The ML-estimated room-temperature thermal conductivity exhibited by Ti0.9Y0.1O1.926 is 1.3 W/(m K).